Compound & Functional & Remark & Electron barrier [eV] \\
\hline
hexagonal SrAg₅ (0001)/cubic RuSi (100) contact & ML-r²SCAN+rVV10 with HSE06 band edges & this method failed a lab check & 0.42 \\
cubic ScAl₃ (100)/cubic OsSi (100) contact & ML-r²SCAN+rVV10 with HSE06 band edges & this method failed a lab check & 0.64 \\
cubic Ba₃SnO (110)/cubic AlP (110) contact & ML-r²SCAN+rVV10 with HSE06 band edges & this method failed a lab check & 0.42 \\
hexagonal Ti (0001)/orthorhombic Zn₂SnO₄ (001) [spinel (100)] contact & ML-r²SCAN+rVV10 with HSE06 band edges & this method failed a lab check & -0.16 \\